Neural-network predictions.

GaSb/Al0.9375Ga0.0625As0.4375Sb0.5625, strained to In0.8125Al0.1875As (001)
functional: ML-HSE06+SOC
remark: this method failed a lab check
valence band discontinuity ΔEv (positive if higher in the first layer): 0.73 eV

In0.3125Ga0.6875As0.75Sb0.25/ZnS0.25Se0.0625Te0.6875, strained to InP (001)
functional: ML-HSE06+SOC
remark: this method failed a lab check
valence band discontinuity ΔEv (positive if higher in the first layer): 0.51 eV

AlSb0.875As0.125/Ga0.6875In0.3125As, strained to InP (110)
functional: ML-HSE06+SOC
remark: this method failed a lab check
valence band discontinuity ΔEv (positive if higher in the first layer): 0.33 eV

MgTe0.5625Se0.4375/Hg0.0625Cd0.9375S0.25Se0.75, strained to InAs (110)
functional: ML-HSE06+SOC
remark: this method failed a lab check
valence band discontinuity ΔEv (positive if higher in the first layer): 0.10 eV

CdS/In0.875Ga0.125As0.8125Sb0.1875 on GaSb(001)
functional: ML-HSE06+SOC
remark: this method failed a lab check
valence band discontinuity ΔEv (positive if higher in the first layer): -1.36 eV

InP/In0.125Al0.875As0.6875Sb0.3125, strained to GaAs (001)
functional: ML-HSE06+SOC
remark: this method failed a lab check
valence band discontinuity ΔEv (positive if higher in the first layer): -0.47 eV

GaN/Mg0.1875Cd0.125Zn0.6875O, strained to ZnO (10−10)
functional: ML-HSE06+SOC
remark: this method failed a lab check
valence band discontinuity ΔEv (positive if higher in the first layer): 0.13 eV

Ge0.875Si0.125/Al0.75Ga0.25P0.6875Sb0.3125, strained to GaAs (001)
functional: ML-HSE06+SOC
remark: this method failed a lab check
valence band discontinuity ΔEv (positive if higher in the first layer): 0.66 eV

Ge0.75Si0.25/Sn0.03125Ge0.96875, strained to Si (001)
functional: ML-HSE06+SOC
remark: this method failed a lab check
valence band discontinuity ΔEv (positive if higher in the first layer): -0.35 eV

ZnSe0.75S0.25/Ga0.5625Al0.4375As, strained to Si0.90625Sn0.09375 (001)
functional: ML-HSE06+SOC
remark: this method failed a lab check
valence band discontinuity ΔEv (positive if higher in the first layer): -0.83 eV

In0.125Al0.375Ga0.5N/Al0.625In0.375N, strained to ZnO (0001)
functional: ML-HSE06+SOC
remark: this method failed a lab check
valence band discontinuity ΔEv (positive if higher in the first layer): -0.14 eV

Ge/Zn0.8125Cd0.1875S0.875Se0.125, strained to GaAs (110)
functional: ML-HSE06+SOC
remark: this method failed a lab check
valence band discontinuity ΔEv (positive if higher in the first layer): 1.95 eV

In0.375Ga0.625As/In0.5Ga0.5As0.75Sb0.25 on GaAs(001)
functional: ML-HSE06+SOC
remark: this method failed a lab check
valence band discontinuity ΔEv (positive if higher in the first layer): -0.41 eV

Mg0.6875Cd0.3125Se/AlSb, strained to InP (001)
functional: ML-HSE06+SOC
remark: this method failed a lab check
valence band discontinuity ΔEv (positive if higher in the first layer): -2.01 eV

Mg0.4375Zn0.5625Te/Ga0.9375In0.0625Sb, strained to GaSb (001)
functional: ML-HSE06+SOC
remark: this method failed a lab check
valence band discontinuity ΔEv (positive if higher in the first layer): -1.04 eV

Ga0.5Al0.5P/ZnSe0.1875S0.8125, strained to GaP (001)
functional: ML-HSE06+SOC
remark: this method failed a lab check
valence band discontinuity ΔEv (positive if higher in the first layer): 0.63 eV